{"formula": "Zr6SiBr12", "sg": "R-3", "case": "(2-1-13) surface", "xc": "ML-r²SCAN+rVV10", "γ_surf [J/m^2]": 0.27}
{"formula": "ZrZnSi", "sg": "Pnma", "case": "(100) surface", "xc": "ML-r2SCAN", "γ_surf [J/m^2]": 1.76}